Estimated by a model fitted to DFT

| formula | method | remark | work of interfacial separation [J m-2] |
|---|---|---|---|
| tetragonal Ta2B(101) grown on rhombohedral KLaTe2(0001) | ML-estimated r2SCAN+rVV10 | this method failed a lab check: work of separation | 0.6 |